Approximate values from a learned model for known or invented materials

Within ML-HSE06+D3, monoclinic AsOF (Cc, No. 9) is found to have an estimated band-gap energy of 5.49 eV.